{"compound": "monoclinic Au2(Se2O5)(SeO3)2", "space_group": "C2/c, no. 15", "system": "Cl substituting for O", "method": "ML-DD-RSH-CAM", "remark": "further charges may be stable", "(+/0) level relative to the valence band maximum [eV]": 2.7}
{"compound": "Rh2O3(II)", "system": "Fe substituting for Rh", "method": "ML-r2SCAN with HSE06 band edges", "remark": "further charges may be stable", "(+/0) level relative to the valence band maximum [eV]": 0.6}
{"compound": "monoclinic SnMg2Se3", "space_group": "Cc, no. 9", "system": "native Se interstitial", "method": "ML-HSE06", "remark": "further charges may be stable", "(+/0) level relative to the valence band maximum [eV]": 0.3}
{"compound": "AgCd2AlTe4", "space_group": "I-42m", "system": "Ba on Ag's site", "method": "ML-HSE06", "remark": "further charges may be stable", "(+/0) level relative to the valence band maximum [eV]": 1.8}
{"compound": "tetragonal InAsS4", "space_group": "I-4, no. 82", "system": "Te substituting for In", "method": "ML-r2SCAN+rVV10 with HSE06 band edges", "remark": "further charges may be stable", "(+/0) level relative to the valence band maximum [eV]": 1.5}
{"compound": "monoclinic Cu2Al2SeS3", "space_group": "C2, no. 5", "system": "Mo substituting for Cu", "method": "ML-DD-RSH-CAM", "remark": "further charges may be stable", "(+/0) level relative to the valence band maximum [eV]": 2.1}
{"compound": "tetragonal HfSiO4", "space_group": "I4_1/amd, no. 141", "system": "N substituting for Si", "method": "ML-HSE06", "remark": "further charges may be stable", "(+/0) level relative to the valence band maximum [eV]": 2.6}
{"compound": "orthorhombic Sm3TaO7", "space_group": "C222_1, no. 20", "system": "Ti substituting for Ta", "method": "ML-r2SCAN with HSE06 band edges", "remark": "further charges may be stable; 4f levels left out", "(+/0) level relative to the valence band maximum [eV]": 0.7}
{"compound": "LuNbSi2Ag4O10", "space_group": "P212121", "system": "Cl on O's site", "method": "ML-HSE06", "remark": "further charges may be stable", "(+/0) level relative to the valence band maximum [eV]": 2.3}
{"compound": "CaSi(BO3)2", "space_group": "R-3", "system": "Cl on O's site", "method": "ML-DD-RSH-CAM", "remark": "further charges may be stable", "(+/0) level relative to the valence band maximum [eV]": 7.5}
{"compound": "chalcopyrite ZnGeN2", "system": "Sb substituting for Ge", "method": "ML-DD-RSH-CAM", "remark": "further charges may be stable", "(+/0) level relative to the valence band maximum [eV]": 3.4}
{"compound": "tetragonal Ba4SbAsO", "space_group": "I4mm, no. 107", "system": "O vacancy", "method": "ML-DD-RSH-CAM", "remark": "further charges may be stable", "(+/0) level relative to the valence band maximum [eV]": 1.4}